Surrogate-model predictions

## P4/mmm CuAu(110) on P63/mmc Ru(10-10)
ML-predicted r²SCAN+rVV10 results
work of separation W_sep: 3.85 J m⁻²